These notes report only estimates from a machine-learned model of what the named methods would give, not calculations or measurements. Some random noise has been added.

Result for silicon with substitutional Sc on the Si site sitting right next to H on a host lattice site, surrogate HSE06 level, pair binding strength (energy by which the neutral pair lies below its separate neutral constituents): 3.0 eV.
We consider F at a site normally held by Ge next to one Ni atom in an interstitial position in germanium, for which the surrogate HSE06 pair binding energy (neutral charge states, negative if unbound) is 1.61 eV.
Method: surrogate HSE06; property: pair dissociation energy (energy needed to split the neutral pair into isolated neutral defects); structure: the Pt-on-Si substitution and a single Se atom replacing Ge side by side in SiGe, ordered as zinc blende (the real alloy is random); value: 2.0 eV.
Q: What is the surrogate HSE06 binding energy (separated minus paired, all defects neutral) for SiGe, ordered as zinc blende (the real alloy is random) with a single Zr interstitial sitting right next to Bi at a site normally held by Ge? A: about 0.4 eV.
System: a pair of adjacent defects in SiGe (F-43m) comprising a vacancy on the Si sublattice and substitutional Au on the Ge site; functional: surrogate HSE06; association energy (energy released on pairing, with all species neutral): about 1.54 eV.
Density functional theory with surrogate HSE06 puts the neutral-state binding energy for the Re_Si substitutional defect paired with a substitutional Ag atom at nearest-neighbour distance in Si (Fd-3m) at 0.2 eV.
The predicted pair binding energy (neutral charge states, negative if unbound) for a complex of Ru on the Si sublattice and substitutional Zr on the Ge site at nearest-neighbour separation in SiGe, ordered as zinc blende (the real alloy is random), using surrogate HSE06, is 1.2 eV.
